Values estimated by a neural network (not first-principles results):

formula; space group; case; theory; remark; result
glassy (ZrO2)0.777(TiO2)0.16(Al2O3)0.064; -; -; ML-r2SCAN+rVV10; a learned potential made the glass; formation energy per atom -3.57 eV/atom
GdH3; P63/mmc; -; ML-r²SCAN; -; estimated E_g 0.18 eV
Nd8Ag8Te9Se3S4; P21/m; -; ML-r²SCAN; -; ε_inf 9.7
glassy Bi0.93Ba0.07O0.37N0.73; -; -; ML-r2SCAN with HSE06's shift; "a learned potential made the glass; this method failed a lab check"; estimated Tauc bandgap E_g 1.75 eV
orthorhombic LaPr2S12Se6Tm9; Cmce; -; ML-r²SCAN; -; electron band mass 0.79 m_e
Mg4TiZn15Si6Rh7; P21/c; Si and Rh on each other's sites, charge: 0; ML-r²SCAN; -; close anti-site pair energy 1.06 eV
glassy Ge11Si38P21Se30 (at.%); -; -; ML-r2SCAN with HSE06's shift; "a learned potential made the glass; this method failed a lab check"; estimated Tauc bandgap E_g 1.34 eV
ScAl3N4(010) (Cm) [wurtzite (11-20)]/SrGa2Te4(010) (Cccm) interface; -; -; ML-r2SCAN+rVV10; this method failed a lab check; work of separation per unit area 0.58 J m⁻²
orthorhombic AcC2Ni; Amm2; -; ML-r²SCAN; -; bulk modulus B_0 130 GPa
orthorhombic SnSr2; Pnma; substitutional ytterbium on the strontium site (Yb_Sr); ML-HSE06; further charges may be stable; (0/-1) acceptor level above the valence band 0.79 eV
cubic O8SnTe6; Fm-3m; -; ML-r²SCAN; -; estimated E_g 0.08 eV
tetragonal As2CaCoRh; I-4m2; Ca_Rh–Rh_Ca double antisite, charge: 0; ML-r²SCAN; -; close anti-site pair energy 3.26 eV